Surrogate-model predictions

formula, functional, ideal work of separation (W_sep) [J/m^2]
Pm-3m HoMg(100) on P-6m2 MoC(10-10), ML-r2SCAN+rVV10, 3.92